Machine-learning estimates, not calculations

Q: What does estimated r2SCAN+rVV10 give for HfB12(111) [Fm-3m] on top of LaH2(111) [Fm-3m]?
A: The work of separation is 3.48 J/m².

Q: What does estimated r2SCAN+rVV10 give for ErSb(100) [Fm-3m] on top of MoTe2(0001) [P6_3/mmc] (remark: this method failed a lab check: work of separation)?
A: The work of separation is 0.45 J/m².

Q: What does estimated r2SCAN+rVV10 give for C2 Ni5Ge3(110) on P-3m1 Rb2PtC2(10-10) (remark: this method failed a lab check: work of separation)?
A: The work of separation is 0.66 J/m².

Task: estimate the estimated r2SCAN+rVV10 result for Fd-3m Fe3O4(100) on P63/mmc Na3P(0001) (remark: this method failed a lab check: work of separation).
Answer: work of separation 1.17 J/m²

Task: estimate the estimated r2SCAN+rVV10 result for CoAl(110) on Ti-ended Ti5Si3(0001) (Mn5Si3 structure) (remark: this method has passed no lab check, and failed one on pairs that react).
Answer: work of separation 3.12 J/m²

Task: estimate the estimated r2SCAN+rVV10 result for La2BiO2(101) [I4/mmm] on top of PaAs(100) [Fm-3m].
Answer: work of separation 1.25 J/m²

Q: What does estimated r2SCAN+rVV10 give for TiIr3(110) [Pm-3m] on top of CaZrO3(100) [Pnma] (remark: this method failed a lab check: work of separation)?
A: The work of separation is 2.6 J/m².

Task: estimate the estimated r2SCAN+rVV10 result for Ni3Se2(10-11) [R32] on top of ZrO2(001) [P4_2/nmc] (remark: this method failed a lab check: work of separation).
Answer: work of separation 0.47 J/m²

Task: estimate the estimated r2SCAN+rVV10 result for CuInSe2(110) [I-42d] on top of CuBr(110) [F-43m].
Answer: work of separation 0.67 J/m²

Task: estimate the estimated r2SCAN+rVV10 result for WC(10-11) [P-6m2] on top of WP2(010) [Cmc2_1].
Answer: work of separation 2.78 J/m²

Q: What does estimated r2SCAN+rVV10 give for MoSi2(110) [I4/mmm] on top of ThRh3(111) [Pm-3m]?
A: The work of separation is 3.85 J/m².

Task: estimate the estimated r2SCAN+rVV10 result for PbTiO3(100) [Pm-3m] on top of MnSe(100) [Fm-3m].
Answer: work of separation 1.29 J/m²